ML-r2SCAN shifted to the HSE06 gap gives Sr₆InGaB₆O₁₈ (#148) a photon energy at which the direct absorption coefficient reaches 1 μm⁻¹ of 6.56 eV.